Surrogate-model predictions

ML-estimated r2SCAN+rVV10 predicts that Co2FeAl(111) deposited on Sr2PdO3(001) (remark: this method failed a lab check: work of separation) has a work of separation of 1.45 J/m².
ML-estimated r2SCAN+rVV10 gives Cs2S3(010) deposited on ZnSe(100) a work of separation of 0.58 J/m².
ML-estimated r2SCAN+rVV10 predicts that LaSeF(0001) deposited on hexagonal CdSe(0001)A has a work of separation of 0.8 J/m².
ML-estimated r2SCAN+rVV10 predicts that Pt(100) deposited on NiSi(111) has a work of separation of 4.79 J/m².
ML-estimated r2SCAN+rVV10 predicts that Ti3Al(0001) deposited on Na3As(0001) (remark: this method failed a lab check: work of separation) has a work of separation of 1.18 J/m².
ML-estimated r2SCAN+rVV10 gives TiRu(100) deposited on Sc3InN(100) a work of separation of 5.11 J/m².
ML-estimated r2SCAN+rVV10 predicts that Cu3VSe4(110) deposited on Ge(110) has a work of separation of 1.01 J/m².
ML-estimated r2SCAN+rVV10 predicts that hexagonal C(0001) deposited on SbI3(0001) (remark: this method failed a lab check: work of separation) has a work of separation of 0.25 J/m².
ML-estimated r2SCAN+rVV10 predicts that Nb5Se4(100) deposited on Fe2B(101) has a work of separation of 1.65 J/m².
ML-estimated r2SCAN+rVV10 predicts that Ni2B(110) deposited on CaMg2N2(0001) (remark: this method failed a lab check: work of separation) has a work of separation of 1.96 J/m².
ML-estimated r2SCAN+rVV10 predicts that Ti2Se(100) deposited on CaWO4(112) (remark: this method failed a lab check: work of separation) has a work of separation of 1.63 J/m².
ML-estimated r2SCAN+rVV10 predicts that Tl(0001) on B-ended YB2(0001) (aluminium diboride structure) (remark: this method has passed no lab check, and failed one on pairs that react) has a work of separation of 2.11 J/m².
ML-estimated r2SCAN+rVV10 predicts that Ti5Te4(110) deposited on tetragonal HfO2(001) (remark: this method failed a lab check: work of separation) has a work of separation of 1.02 J/m².
ML-estimated r2SCAN+rVV10 predicts that Ag2BaSnSe4(010) deposited on CaZn2As2(0001) has a work of separation of 0.45 J/m².
ML-estimated r2SCAN+rVV10 gives InSe(0001) [P63/mmc] deposited on ZnSe(111)A a work of separation of 0.34 J/m².
ML-estimated r2SCAN+rVV10 gives P4/mbm Mo3B2(100) on Pm-3m SrTl(110) a work of separation of 2.34 J/m².
ML-estimated r2SCAN+rVV10 predicts that Pm-3m HoMg(100) on P63/mmc Be(0001) has a work of separation of 2.65 J/m².
ML-estimated r2SCAN+rVV10 gives TiS2(0001) deposited on WSe2(0001) a work of separation of 0.39 J/m².
ML-estimated r2SCAN+rVV10 predicts that LuRh2(111) deposited on GaSb(111)A (remark: this method failed a lab check: work of separation) has a work of separation of 2.58 J/m².
ML-estimated r2SCAN+rVV10 gives Pm-3m TbMg(100) on Pnma YScO3(100) (remark: this method failed a lab check: work of separation) a work of separation of 1.86 J/m².
ML-estimated r2SCAN+rVV10 gives Sn(101) deposited on Be(10-10) a work of separation of 1.63 J/m².
ML-estimated r2SCAN+rVV10 predicts that Pm-3m FeCo(110) on I4/mcm CuAl2(211) has a work of separation of 4.06 J/m².
ML-estimated r2SCAN+rVV10 gives KBr(110) deposited on ZnWO4(010) a work of separation of 0.41 J/m².
ML-estimated r2SCAN+rVV10 predicts that Nb3B2(110) deposited on Ta2Ni(110) has a work of separation of 5.44 J/m².
ML-estimated r2SCAN+rVV10 gives NbO(110) deposited on YMg(110) a work of separation of 2.06 J/m².
ML-estimated r2SCAN+rVV10 gives PtSb(10-10) deposited on Rh(100) a work of separation of 2.85 J/m².
ML-estimated r2SCAN+rVV10 gives Pm-3m YMg(110) on P63/mmc Ti2GaN(0001) a work of separation of 3.08 J/m².
ML-estimated r2SCAN+rVV10 gives Ir(100) deposited on CaHCl(001) (remark: this method failed a lab check: work of separation) a work of separation of 0.74 J/m².
ML-estimated r2SCAN+rVV10 gives P-6m2 WN(10-10) on F-43m SiC(110) (remark: this method failed a lab check: work of separation) a work of separation of 1.9 J/m².
ML-estimated r2SCAN+rVV10 gives Cu(001) on K-ended KMgF3(001) (cubic perovskite structure) (remark: this method failed a lab check: a work of adhesion's change between two substrates) a work of separation of 0.3 J/m².
ML-estimated r2SCAN+rVV10 gives Zn(0001) deposited on Ag2BaSnS4(010) (remark: this method failed a lab check: work of separation) a work of separation of 0.38 J/m².
ML-estimated r2SCAN+rVV10 gives Cu(111) deposited on Nb4N5(100) a work of separation of 2.13 J/m².